Output of a DFT surrogate (not calculations)

Calculations on the (100) surface of Sc12Co6Pt (Im-3) with ML-r2SCAN yield a surface energy of 1.45 J/m2.